Note: every value here is a machine-learned estimate of the named method's result; none was calculated or measured. Some random noise has been added.

With the ML-HSE06 functional, the binding energy (separated minus paired, all defects neutral) for a single Cu atom replacing Ge next to an interstitial Cu atom in SiGe, ordered as zinc blende (the real alloy is random) works out to 1.56 eV.
The ML-r2SCAN number for the segregation energy per atom (most stable interface position minus a position inside the semiconductor) of a single F interstitial at the interface between NbSi2 and SiGe(001) (remark: an idealized interface) is about -0.6 eV.
Within ML-r2SCAN, the dopant segregation energy (positive if the dopant prefers the semiconductor interior to every interface site) for Mg at a site normally held by Si at the junction of Nb3Rh and Si(110) (remark: an idealized interface) comes to -3.7 eV.
For the relaxed adhesion energy (work per area to split the interface, minimized over which surface keeps the impurity) of Na(110) deposited over H at a coverage of 0.44 ML on ruthenium diboride-type OsB2(110) (remark: not checked against measurements), ML-r2SCAN yields 1.32 J/m2.
The ML-r2SCAN functional places the film-substrate work of separation (including relaxation, with the impurity remaining on the surface where it is more stable) for Pb(111) on rock salt-type NaCl(110) with P at 10.0 atoms per nm² between them (remark: not checked against measurements) at 0.39 J/m².
Q: What is the ML-r2SCAN+rVV10 relaxed separation work (lower of the values for leaving the impurity on the film or on the substrate) for a film of Al(111) on β-silicon nitride-type Si3N4(10-10) with Mn at 6.8 atoms per nm² at the interface (remark: this method failed its lab check)? A: 2.8 J/m2.
With ML-HSE06, the pair binding energy (neutral charge states, negative if unbound) for the nearest-neighbour configuration of interstitial Ag and a single S atom replacing O in LaAlO3 is 0.55 eV.
Based on ML-HSE06, the defect-pair binding energy (all species neutral, positive for attraction) for the Mo_i defect next to interstitial Hf in θ-Al2O3 is estimated at about 1.3 eV.
The short answer is that the ML-HSE06 pair binding strength (energy by which the neutral pair lies below its separate neutral constituents) for a pair of adjacent defects in Si2N2O (Cmc21) comprising the Fe-on-Si substitution and one Zr atom in place of a host Si atom is about 0.7 eV.
Based on ML-HSE06, the pair binding energy (neutral charge states, negative if unbound) for Bi on the N sublattice and Sn occupying one B site in adjacent positions in the bulk hexagonal BN lattice is estimated at about 2.59 eV.
The pair stabilization energy (energy saved by combining two neutral defects into a neutral complex) obtained with ML-HSE06 for a defect pair in In0.5Ga0.5As, with In and Ga in alternate (001) planes (the real alloy is mostly random) with Hf substituting for Ga next to substitutional Be on the In site is about 1.3 eV.
The ML-r2SCAN prediction for the relaxed separation work of a layer of Mo(110) on a substrate of N-ended Ta2N(11-21) (ε-Fe2N structure) with 2.0 atoms of S per square nanometre sandwiched between them (remark: not checked against measurements) is 2.4 J/m².
The ML-HSE06 result for the pair binding energy (energy of the isolated neutral defects minus that of the neutral pair) of a pair of adjacent defects in monolayer WS2 comprising a single Sc adatom and a vacant S site is about 3.40 eV.
